# Approximate values from a learned model for possibly hypothetical materials

At the ML-r2SCAN+rVV10 level, V (110) in contact with lithium niobate-type LiTaO3 (11−20) (remark: this method failed a lab check) shows a work of separation of 2.81 J/m².

At the ML-r2SCAN+rVV10 level, TiAl (101) in contact with delafossite-type CuAlO2 (01−12) (remark: this method failed a lab check) shows a work of separation of 1.85 J/m².

At the ML-r2SCAN+rVV10 level, CoAl (110) in contact with cubic perovskite-type SrMoO3 (110) (remark: this method failed a lab check) shows a work of separation of 2.07 J/m².

At the ML-r2SCAN+rVV10 level, Cd(0001) on GeO2(110) (rutile structure) (remark: this method failed a lab check) shows a work of separation of 0.87 J/m².